Surrogate-model predictions for known or invented materials.

When CdBa₂MnBr₈ [P2/m] is calculated with ML-r2SCAN+U+rVV10, the spacing of the two lowest conduction bands in the spin channel of the CBM is 0.39 eV.
When RbMnBr₄ [C2/c] is calculated with ML-r2SCAN+U+rVV10, the spacing of the two lowest conduction bands in the spin channel of the CBM is 0.03 eV.
We ran ML-r2SCAN+U on RuGeF6 [P-1] and found that its spacing of the two lowest conduction bands in the spin channel of the CBM is 0.48 eV.
When MnCu5Bi4AsS12 [P21/c] is calculated with ML-r2SCAN meta-GGA, the spacing of the two lowest conduction bands in the spin channel of the CBM is 0.03 eV.
We ran ML-r2SCAN+U on MnCrAs2O8 [Cmmm] and found that its spacing of the two lowest conduction bands in the spin channel of the CBM is 0.79 eV.
We ran ML-r2SCAN+U on FrCr(CO₃)₂ [R3̄] and found that its spacing of the two lowest conduction bands in the spin channel of the CBM is 0.09 eV.
We ran ML-r2SCAN+U on UNb₂O₆ [C2/c] and found that its spacing of the two lowest conduction bands in the spin channel of the CBM is 0.04 eV.
When Rb2MnSnCl6 [Fm-3m] is calculated with ML-r2SCAN+U, the spacing of the two lowest conduction bands in the spin channel of the CBM is 0.31 eV.
When LiMn3(HSeO3)6(SeO3)2 [R-3] is calculated with ML-r2SCAN+U, the spacing of the two lowest conduction bands in the spin channel of the CBM is 0.05 eV.
We ran ML-r2SCAN+U on Ba₂CrO₄ [P2₁/m] and found that its spacing of the two lowest conduction bands in the spin channel of the CBM is 0.03 eV.
We ran ML-r2SCAN+U+rVV10 on BaCe₂Mn₃Pb₂Cl₂₀ [P1̄] and found that its spacing of the two lowest conduction bands in the spin channel of the CBM is 0.03 eV.
When CuGeSiO₅ [P2₁/m] is calculated with ML-r2SCAN+U, the spacing of the two lowest conduction bands in the spin channel of the CBM is 0.01 eV.
When Y₇Hf₇CoF₅₁ [P4̄] is calculated with ML-r2SCAN+U, the spacing of the two lowest conduction bands in the spin channel of the CBM is 0.17 eV.
We ran ML-r2SCAN+rVV10 on NpIn₅AgAu₂O₁₂ [C2] and found that its spacing of the two lowest conduction bands in the spin channel of the CBM is 0.16 eV.
We ran ML-r2SCAN+U on TlFeTeO₆ [P312] and found that its spacing of the two lowest conduction bands in the spin channel of the CBM is 1.71 eV.
We ran ML-r2SCAN+U on ZnMoF₆ [R3̄] and found that its spacing of the two lowest conduction bands in the spin channel of the CBM is 2.33 eV.
When Zn₃Ga₂Cr₁₂S₂₄ [I4̄m2] is calculated with ML-r2SCAN meta-GGA, the spacing of the two lowest conduction bands in the spin channel of the CBM is 0.31 eV.
We ran ML-r2SCAN+U on V2(PO4)(P2O7) [P-1] and found that its spacing of the two lowest conduction bands in the spin channel of the CBM is 0.02 eV.
We ran ML-r2SCAN+rVV10 on C₁₀H₆PdN₄NiS₄ [P4₂/mmc] and found that its spacing of the two lowest conduction bands in the spin channel of the CBM is 0.02 eV.
When Cs₂CeYTe₄ [P1̄] is calculated with ML-r2SCAN+rVV10, the spacing of the two lowest conduction bands in the spin channel of the CBM is 0.01 eV.
We ran ML-r2SCAN meta-GGA on In₆FeSi₂Se₁₄ [P3] and found that its spacing of the two lowest conduction bands in the spin channel of the CBM is 0.17 eV.
We ran ML-r2SCAN+U+rVV10 on MnTl₃Fe₈F₃₂ [C2/m] and found that its spacing of the two lowest conduction bands in the spin channel of the CBM is 0.10 eV.
We ran ML-r2SCAN meta-GGA on KOsBeH7 [P1] and found that its spacing of the two lowest conduction bands in the spin channel of the CBM is 0.26 eV.
We ran ML-r2SCAN+U on FeVF₅ [P4₂/mnm] and found that its spacing of the two lowest conduction bands in the spin channel of the CBM is 0.02 eV.
When Rb₂PbUS₄ [P2/m] is calculated with ML-r2SCAN+rVV10, the spacing of the two lowest conduction bands in the spin channel of the CBM is 0.12 eV.
When CsRb7Eu4P4W4O32 [Pm] is calculated with ML-r2SCAN meta-GGA, the spacing of the two lowest conduction bands in the spin channel of the CBM is 0.02 eV.
When Rb3NaIrO4 [P4/mmm] is calculated with ML-r2SCAN meta-GGA, the spacing of the two lowest conduction bands in the spin channel of the CBM is 0.02 eV.
We ran ML-r2SCAN+U+rVV10 on LiTlMnCl6 [P312] and found that its spacing of the two lowest conduction bands in the spin channel of the CBM is 1.38 eV.
When AgVF₄ [I4₁md] is calculated with ML-r2SCAN+U, the spacing of the two lowest conduction bands in the spin channel of the CBM is 0.07 eV.
When Mn₃FeSc₈O₁₆ [Cm] is calculated with ML-r2SCAN+U, the spacing of the two lowest conduction bands in the spin channel of the CBM is 0.07 eV.
When MnNiO3 [Pnma] is calculated with ML-r2SCAN+U, the spacing of the two lowest conduction bands in the spin channel of the CBM is 0.01 eV.
When KNi₂S₃ [Cmcm] is calculated with ML-r2SCAN meta-GGA, the spacing of the two lowest conduction bands in the spin channel of the CBM is 0.03 eV.